Q: What does an ML model of a learned potential give for amorphous SiTaYON (22.9 at.% Si, 7.6 at.% Ta, 4.2 at.% Y, 53.5 at.% O and 11.8 at.% N)?
A: The density is 3.97 g/cm³.

Task: estimate the ML model of a learned potential result for amorphous Si66Sr21Ti13 oxide.
Answer: density 2.88 g/cm³

Q: What does an ML model of a learned potential give for amorphous Ge-As-Se-Ga (29 at.% As, 26 at.% Se and 11 at.% Ga, balance Ge)?
A: The density is 4.80 g/cm³.

Q: What does an ML model of a learned potential give for amorphous silicon yttrium oxide (Si0.87Y0.13O1.935)?
A: The density is 2.52 g/cm³.